Machine-learning estimates, not calculations

We ran ML-predicted r2SCAN+rVV10 on a hexagonal La(0001)/Zr₅Ge₃(101̄0) stack and found that its interface separation energy is 2.61 J/m².
When a MgB₂(101̄0)/LiGa(110) stack is calculated with ML-predicted r2SCAN+rVV10, the interface separation energy is 2.4 J/m².
We ran ML-predicted r2SCAN+rVV10 on an Ag(111)/Mo₃Te₄(101̄1) stack and found that its interface separation energy is 1.18 J/m².
We ran ML-predicted r2SCAN+rVV10 on Pm-3m VTc(111) on P63mc CdSe(0001)A (remark: this method failed a lab check: work of separation) and found that its interface separation energy is 2.37 J/m².
When a Pt(111)/Pd₂Si(0001) stack is calculated with ML-predicted r2SCAN+rVV10, the interface separation energy is 3.7 J/m².
When an Al(100)/Ti₅Al₂C₃(0001) stack is calculated with ML-predicted r2SCAN+rVV10, the interface separation energy is 3.97 J/m².
We ran ML-predicted r2SCAN+rVV10 on a SrSn(111)/ScGe(111) stack and found that its interface separation energy is 1.22 J/m².
We ran ML-predicted r2SCAN+rVV10 on a LaSn₃(100)/Mo₃Ge(100) stack and found that its interface separation energy is 3.54 J/m².
We ran ML-predicted r2SCAN+rVV10 on a TlCl(110)/ZnO(112̄0) stack and found that its interface separation energy is 0.62 J/m².
When an Au(111)/TaRuSb(100) stack is calculated with ML-predicted r2SCAN+rVV10 (remark: this method failed a lab check: work of separation), the interface separation energy is 2.52 J/m².
When Im-3m Mo(110) on R-3m CuRhO2(10-14) is calculated with ML-predicted r2SCAN+rVV10 (remark: this method failed a lab check: work of separation), the interface separation energy is 4.13 J/m².
When a Ti(101̄0)/CoPt(100) stack is calculated with ML-predicted r2SCAN+rVV10, the interface separation energy is 5.66 J/m².